ML estimates for real and hypothetical materials (not calculations).

When an a-SiO₁.₂₂N₀.₅₂/Ga₂AsSb gate stack is calculated with ML-r2SCAN with hybrid band edges (remark: a learned potential made the glass; this method failed a lab check), the electron barrier is 3.65 eV. We ran ML-r2SCAN with hybrid band edges on an a-Ba₀.₇Ta₀.₃O₁.₄₅/Si gate stack (remark: a learned potential made the glass; this method failed a lab check) and found that its electron barrier is 1.30 eV. We ran ML-r2SCAN with hybrid band edges on an a-Hf₀.₇Sn₀.₃O₂/Ge₇Sn gate stack (remark: a learned potential made the glass; this method failed a lab check) and found that its electron barrier is 1.96 eV. We ran ML-r2SCAN with hybrid band edges on amorphous Er0.5Si0.5O0.7N0.7 on 4H-SiC (remark: a learned potential made the glass; this method failed a lab check; 4f levels left out) and found that its electron barrier is 0.93 eV. We ran ML-r2SCAN with hybrid band edges on amorphous Ta0.8La0.2O1.97N0.22 on 4H-SiC (remark: a learned potential made the glass; this method failed a lab check) and found that its electron barrier is 0.13 eV. We ran ML-r2SCAN with hybrid band edges on an a-ZrO₂/InP gate stack (remark: a learned potential made the glass; this method failed a lab check) and found that its electron barrier is 2.06 eV. We ran ML-r2SCAN with hybrid band edges on an a-BeSnO₃/GaN gate stack (remark: a learned potential made the glass; this method failed a lab check) and found that its electron barrier is -0.22 eV. When amorphous Si0.7Hf0.3O2 on monolayer WS2 is calculated with ML-r2SCAN with hybrid band edges (remark: a learned potential made the glass; this method failed a lab check), the electron barrier is 2.40 eV. We ran ML-r2SCAN with hybrid band edges, after melting in r2SCAN on an a-Al₀.₉Si₀.₁O₁.₅₅/SiGe gate stack (remark: this method failed a lab check) and found that its electron barrier is 2.19 eV. We ran ML-r2SCAN with hybrid band edges on an a-Dy₀.₆Al₀.₄O₁.₅/Si gate stack (remark: a learned potential made the glass; this method failed a lab check; 4f levels left out) and found that its electron barrier is 1.75 eV. We ran ML-r2SCAN with hybrid band edges on an a-Hf₀.₆Zr₀.₄O₂/InSb gate stack (remark: a learned potential made the glass; this method failed a lab check) and found that its electron barrier is 2.99 eV. When an a-Hf₂Tm₂O₇/GaAs gate stack is calculated with ML-r2SCAN with hybrid band edges (remark: a learned potential made the glass; this method failed a lab check; 4f levels left out), the electron barrier is 2.11 eV. We ran ML-r2SCAN with hybrid band edges on an a-ZrO₂/1L WS₂ gate stack (remark: a learned potential made the glass; this method failed a lab check) and found that its electron barrier is 1.41 eV. When an a-TiO₀.₈N₀.₈/3C-SiC gate stack is calculated with ML-r2SCAN with hybrid band edges (remark: a learned potential made the glass; this method failed a lab check), the electron barrier is 0.36 eV. When an a-BaMgO₂/Si gate stack is calculated with ML-r2SCAN with hybrid band edges (remark: a learned potential made the glass; this method failed a lab check), the electron barrier is 1.31 eV. When an a-Si₀.₇Zn₀.₃O₁.₇/GaN gate stack is calculated with ML-r2SCAN with hybrid band edges (remark: a learned potential made the glass; this method failed a lab check), the electron barrier is 2.64 eV. We ran ML-r2SCAN with hybrid band edges on an a-Tm₀.₆Al₀.₄O₁.₀₉N₀.₂₇/GaN gate stack (remark: a learned potential made the glass; this method failed a lab check; 4f levels left out) and found that its electron barrier is 1.48 eV. We ran ML-r2SCAN with hybrid band edges on an a-Al₀.₅Ti₀.₅O₁.₅N₀.₁₇/4H-SiC gate stack (remark: a learned potential made the glass; this method failed a lab check) and found that its electron barrier is -0.22 eV. When an a-Be₀.₆Hf₀.₄O₁.₄/GaN gate stack is calculated with ML-r2SCAN with hybrid band edges (remark: a learned potential made the glass; this method failed a lab check), the electron barrier is 2.34 eV. We ran ML-r2SCAN with hybrid band edges on amorphous B0.6Al0.4O0.91N0.39 on Ge (remark: a learned potential made the glass; this method failed a lab check) and found that its electron barrier is 3.72 eV. We ran ML-r2SCAN with hybrid band edges on amorphous P0.5Si0.5N1.17 on 4H-SiC (remark: a learned potential made the glass; this method failed a lab check) and found that its electron barrier is 2.09 eV. When an a-ScO₁.₀₉N₀.₂₇/1L MoSe₂ gate stack is calculated with ML-r2SCAN with hybrid band edges (remark: a learned potential made the glass; this method failed a lab check), the electron barrier is 2.19 eV. When amorphous Si0.8Al0.2O1.9 on monolayer MoS2 is calculated with ML-r2SCAN with hybrid band edges (remark: a learned potential made the glass; this method failed a lab check), the electron barrier is 2.96 eV. When an a-NiO/Ge gate stack is calculated with ML-r2SCAN with hybrid band edges (remark: a learned potential made the glass; this method failed a lab check), the electron barrier is 2.22 eV. When an a-Si₀.₈Tb₀.₂O₁.₉/1L MoTe₂ gate stack is calculated with ML-r2SCAN with hybrid band edges (remark: a learned potential made the glass; this method failed a lab check; 4f levels left out), the electron barrier is 2.17 eV. We ran ML-r2SCAN with hybrid band edges on an a-Ge₀.₆Sc₀.₄O₁.₈/GaSb gate stack (remark: a learned potential made the glass; this method failed a lab check) and found that its electron barrier is 1.45 eV. We ran ML-r2SCAN with hybrid band edges on an a-GaPO₃/GaN gate stack (remark: a learned potential made the glass; this method failed a lab check) and found that its electron barrier is 2.82 eV. When an a-ScO₀.₃₃P₀.₇₈/4H-SiC gate stack is calculated with ML-r2SCAN with hybrid band edges (remark: a learned potential made the glass; this method failed a lab check), the electron barrier is -0.04 eV. When an a-Ti₀.₉B₀.₁O₁.₁₉N₀.₅₁/4H-SiC gate stack is calculated with ML-r2SCAN with hybrid band edges (remark: a learned potential made the glass; this method failed a lab check), the electron barrier is -0.77 eV. When an a-B₀.₇La₀.₃O₁.₅/Si gate stack is calculated with ML-r2SCAN with hybrid band edges (remark: a learned potential made the glass; this method failed a lab check), the electron barrier is 2.73 eV. We ran ML-r2SCAN with hybrid band edges on an a-Sr₀.₇Si₀.₃O₁.₃/1L MoS₂ gate stack (remark: a learned potential made the glass; this method failed a lab check) and found that its electron barrier is 3.58 eV. When amorphous Si0.8Nb0.2O2.1 on GaN is calculated with ML-r2SCAN with hybrid band edges (remark: a learned potential made the glass; this method failed a lab check), the electron barrier is 2.30 eV.